Rough figures, taken from calculations and perturbed at random.

Note on fcc Cu(100) with a monoclinic ZrTe3(001) overlayer: interfacial work of separation with approximate r2SCAN+rVV10 is 1.6 J/m2.
If you need the ΔEm ([0 0 1] direction) for diffusion of the C_O-Va_O complex in α-quartz GeO2 (2- charge state), approximate DFT-r2SCAN gives about 2.8 eV.
Within approximate r2SCAN (VASP, relaxed), the segregation energy E_seg from the bulk for the arsenic impurity in a cavity of the amorphous Ti0.50(Si,Ge)0.50 overlayer at its contact with the Si0.5Ge0.5 substrate (site 2, neighbouring 2 Ti, 2 Ge and 3 Si, sample 5) comes to -1.5 eV.
Modelling Al for Ge in the film (site 6, with 3 Ti, 1 Ge and 2 Si as neighbours) at a contact of amorphous Ti0.33(Si,Ge)0.67 on Si0.5Ge0.5, sample 3 with approximate HSE06 with spin–orbit coupling, one finds that the segregation energy E_seg from the bulk is -0.89 eV.
Based on approximate PBE0, the pairing energy (Ti_Si^0 + Va_N^-1 -> (Ti_Si–Va_N)^-1, energy released on pairing) for Ti on Si's site next to a vacancy of N in β-Si3N4 (P63/m) is estimated at 1.9 eV.
Approximate DFT-r2SCAN | Pd migration by the interstitial mechanism in LaAlO3 (R-3c, rhombohedral, charge 0) | 3D migration barrier | 0.6 eV
Within the approximate DFT-HSE06 approximation, the metastable (+3/+2) CTL below the CBM for a N_O-S_O pair in monoclinic HfO2 (P2_1/c, No. 14) (remark: the host may rearrange around N_O–S_O(+3); a level of N_O–S_O may be missing) takes the value about 3.34 eV.
With the approximate r2SCAN (VASP, on a learned potential's structure, cutoff ev: 450, grain ang: 14, mesh ang: 32, relaxed ang: 10, semicore: True) functional, the GB segregation energy E_seg per defect for a Σ5(210) grain boundary in Rh with S in hole 1 works out to about -2.31 eV.
Here the pairing energy (Ta_Hf^+1 + Va_O^0 -> (Ta_Hf–Va_O)^+1, energy released on pairing) for Ta on Hf's site next to a vacancy of O in HfZrO4 (Pc, an ordered alloy) is given by approximate DFT-r2SCAN as 0.22 eV.
We report the approximate PBE0 pairing energy (N_O^0 + Va_Sc^0 -> (N_O–Va_Sc)^0, energy released on pairing) for N on O's site next to a vacancy of Sc in cubic Sc2O3 (Ia-3) as about 4.6 eV.
As for single-layer arsenene in contact with Pd(110) (remark: the sheet didn't stay whole), the unrelaxed interfacial cleavage energy with approximate r2SCAN+rVV10 comes out at about 3.9 J/m2.
The approximate HSE06 with spin–orbit coupling data give the valence band lineup (first layer measured from the second layer) for the In0.875Ga0.125P/In0.625Al0.375As heterojunction, pseudomorphic on InP(110) as -0.48 eV.
For C on Si's site next to Ge on Si's site in 4H-SiC (P63mc), we find the approximate DFT-HSE06 pairing energy (neutral pair from neutral constituents, energy released on pairing) to be 0.11 eV.
When Pt_i diffusion in zircon-type HfSiO4 (neutral charge state) is treated with approximate DFT-r2SCAN, the ΔEm ([0 0 1] direction) is about 0.7 eV.
The approximate DFT-r2SCAN prediction for the 3D migration barrier of Cu migration by the interstitial mechanism in Sc2O3 (Ia-3, bixbyite, charge +2, unpaired electrons: 1) is about 0.7 eV.
As for Fm-3m SnTe(100) on Cmc21 Mg2PN3(100), the interfacial work of separation with approximate r2SCAN+rVV10 comes out at about 0.43 J/m2.
